Machine-learning estimates, not calculations

ML-r2SCAN predicts that Au migration by the vacancy mechanism in SiC in F-43m (3C, on C's site, paired with a vacancy of C, charge -1) has a migration enthalpy of 5.5 eV.
ML-predicted r2SCAN gives Au interstitial, q = +1 in germanium a migration energy of 0.2 eV.
estimated HSE06 gives the Be_Zr-Zn_Zr pair in Hf0.5Zr0.5O2 in hafnia's polar orthorhombic form, with Hf and Zr in alternate (001) planes (remark: shallow levels aren't counted) a transition level for -2/-4 relative to the VBM of 1.94 eV.
ML-estimated HSE06 predicts that the Sc_Hf-Si_Hf pair in monoclinic HfO2 has a binding energy (positive if they attract) (between neutral defects) of 0.68 eV.
ML-estimated HSE06 predicts that Fe on Al's site next to Ge on Al's site in α-Al2O3 has a binding energy of the neutral pair of 2.32 eV.
ML-predicted HSE06 gives the Ba_Si substitutional defect directly beside one Nb atom in place of a host Si atom in α-quartz SiO2 (remark: shallow levels aren't counted) a 0/-1 charge-state transition energy above the VBM of 2.73 eV.
ML-r2SCAN gives the +2 state of Cu on interstitial sites in GaN (wurtzite) a long-range migration barrier of 1.08 eV.
ML-estimated HSE06 predicts that interstitial Cl paired with Pd at a site normally held by Si at nearest-neighbour distance in silicon (remark: shallow levels aren't counted) has a transition level above valence band (+1/0) of 0.58 eV.
ML-estimated HSE06 predicts that B on In's site next to a vacancy of P in zinc-blende InP has a binding energy (positive if they attract) (Fermi level at the valence band's top) of 0.45 eV.
ML-estimated HSE06 gives one Ta atom in place of a host La atom and a single F interstitial on neighbouring sites in hexagonal La2O3 a binding energy of the complex formed via Ta_La(+1) + F_i(-1) → Ta_La–F_i(0) of 0.53 eV.
ML-predicted HSE06 predicts that the F_O-Li_Sn complex in rutile SnO2 has a fixed-charge binding energy (q = +1) of 1.12 eV.
surrogate HSE06 gives the Ti_Ga substitutional defect adjacent to the Cu_Ga substitutional defect in cubic GaAs a stabilization energy of the pair in Cu_Ga(-1) + Ti_Ga(+1) → Cu_Ga–Ti_Ga(0) of 0.38 eV.
estimated HSE06 gives N on O's site next to Re on Ga's site in β-Ga2O3 an energy gain upon N_O(-1) + Re_Ga(0) → N_O–Re_Ga(-1) of 0.22 eV.
surrogate HSE06 predicts that W on the Ti sublattice paired with C at a site normally held by Ti at nearest-neighbour distance in rutile TiO2 (remark: shallow levels aren't counted) has a transition level above valence band (+4/+3) of 0.26 eV.
surrogate HSE06 gives a complex of a gallium atom occupying a zinc site and interstitial chromium in wurtzite ZnO (remark: shallow levels aren't counted) a E(+2/+1) − E_VBM of 1.77 eV.
estimated r2SCAN predicts that interstitial N atoms in the +5 charge state in bixbyite In2O3 has a kinetic barrier to long-range diffusion of 1.59 eV.